{"formula": "Sr4OCl6", "sg": "P63mc, hexagonal", "xc": "ML-r2SCAN and r2SCAN+rVV10", "electronic dielectric constant": 2.97}
{"formula": "Cu2MgSiTe2S2", "sg": "C2, monoclinic", "xc": "ML-r2SCANh", "electronic dielectric constant": 6.91}
{"formula": "SbO(AsO4)", "sg": "P-62m, hexagonal", "xc": "ML-HSE06 hybrid DFT", "electronic dielectric constant": 3.09}
{"formula": "BPdC2NO", "sg": "P-1, triclinic", "xc": "ML-HSE06 hybrid DFT", "electronic dielectric constant": 3.89}
{"formula": "Ga3AlTeSe3", "sg": "Cm, monoclinic", "xc": "ML-r2SCAN meta-GGA", "high-frequency dielectric constant ε∞ (r2SCAN)": 7.09}
{"formula": "MgGe(BO3)2", "sg": "R-3, rhombohedral", "xc": "ML-r2SCAN+U and HSE06", "electronic dielectric constant": 3.05}
{"formula": "HgWSe2", "sg": "P63/mmc, hexagonal", "xc": "ML-HSE06 hybrid DFT", "electronic dielectric constant": 12.1}
{"formula": "Sr4Gd2Ni3O10", "sg": "C2/c, monoclinic", "xc": "ML-r2SCAN+U", "electronic dielectric constant": 4.31}
{"formula": "ZrTi2S6", "sg": "P-31m, trigonal", "xc": "ML-r2SCAN meta-GGA", "electronic dielectric constant": 12.1}
{"formula": "Ba3Sr2Hf10Pb5O30", "sg": "Cc, monoclinic", "xc": "ML-HSE06 hybrid DFT", "electronic dielectric constant": 4.58}
{"formula": "Mg2ZnInSb3Se8S", "sg": "Cc, monoclinic", "xc": "ML-r2SCAN and r2SCAN+rVV10", "electronic dielectric constant": 8.7}
{"formula": "Bi2CF9", "sg": "P-3m1, trigonal", "xc": "ML-r2SCAN+U and HSE06", "electronic dielectric constant": 2.66}